Approximate values from a learned model for possibly hypothetical materials (not first-principles results):

Formula, Method, Remark, φ_Bn [eV]
ScGa contact on germanium(110), ML-r²SCAN with HSE06 band edges, this method failed a lab check, 0.45
PdCu3 contact on H-terminated diamond(111), ML-r²SCAN with HSE06 band edges, this method failed a lab check, 4.72
HfCo2 on AlP(001), ML-r²SCAN with HSE06 band edges, this method failed a lab check, 0.58
LaZn5 contact on 4H-SiC(000-1), ML-r²SCAN with HSE06 band edges, this method failed a lab check, 2.32
WIr3 contact on InAlAs2(110), ML-r²SCAN with HSE06 band edges, this method failed a lab check, 0.40
Nb3Sb contact on diamond(111), ML-r²SCAN with HSE06 band edges, this method failed a lab check, 3.99
hafnium carbide contact on aluminum nitride (10-10), ML-r²SCAN with HSE06 band edges, this method failed a lab check, 2.59
Y3Au2 contact on germanium(100), ML-r²SCAN with HSE06 band edges, this method failed a lab check, 0.26
molybdenum monoboride contact on AlGaN2(0001), ML-r²SCAN with HSE06 band edges, this method failed a lab check, 2.24
Pd2Ga on InGaAs2(001), ML-r²SCAN with HSE06 band edges, this method failed a lab check, 0.06
"iron arsenide contact on silicon(100), with interfacial Sb", ML-r²SCAN with HSE06 band edges, this method failed a lab check, 0.39
cobalt disilicide contact on diamond(100), ML-r²SCAN with HSE06 band edges, this method failed a lab check, 4.60
TiRe contact on gallium nitride (0001), ML-r²SCAN with HSE06 band edges, this method failed a lab check, 0.30
europium disilicide contact on In2AsP(001), ML-r²SCAN with HSE06 band edges, this method failed a lab check, -0.25
La5Si3 contact on zinc telluride (001), ML-r²SCAN with HSE06 band edges, this method failed a lab check, 0.57
calcium monosilicide contact on α-Ga2O3(11-20), ML-r²SCAN with HSE06 band edges, this method failed a lab check, 0.06
MgIn contact on silicon(110), ML-r²SCAN with HSE06 band edges, this method failed a lab check, 0.61
tungsten diphosphide contact on zinc oxide (10-10), ML-r²SCAN with HSE06 band edges, this method failed a lab check, -0.02
platinum digermanide contact on germanium(110), ML-r²SCAN with HSE06 band edges, this method failed a lab check, 0.73
gadolinium diboride contact on SiGe(110), ML-r²SCAN with HSE06 band edges, this method failed a lab check; 4f levels left out, 0.67
silver contact on aluminum nitride (0001), ML-r²SCAN with HSE06 band edges, this method failed a lab check, 2.10
cadmium contact on gallium nitride (0001), ML-r²SCAN with HSE06 band edges, this method failed a lab check, 0.72
SrVO3 on ZnO(10-10), ML-r²SCAN with HSE06 band edges, this method failed a lab check, 0.02
V3Rh contact on SiGe(110), ML-r²SCAN with HSE06 band edges, this method failed a lab check, 0.70
ZrRh3 on α-Ga2O3(0001), ML-r²SCAN with HSE06 band edges, this method failed a lab check, 0.53
Hf4CuSi4 contact on aluminum nitride (10-10), ML-r²SCAN with HSE06 band edges, this method failed a lab check, 2.41
NbRh on ZnTe(110), ML-r²SCAN with HSE06 band edges, this method failed a lab check, 1.03
scandium trialuminide contact on indium arsenide (110), ML-r²SCAN with HSE06 band edges, this method failed a lab check, -0.53
W2B on GaN(000-1), ML-r²SCAN with HSE06 band edges, this method failed a lab check, 0.41
Ti3Cu4 contact on germanium(111), ML-r²SCAN with HSE06 band edges, this method failed a lab check, 0.48
ErAu on SiGe(110), ML-r²SCAN with HSE06 band edges, this method failed a lab check; 4f levels left out, 0.60
ZrCu5 contact on α-Ga2O3(11-20), ML-r²SCAN with HSE06 band edges, this method failed a lab check, 0.60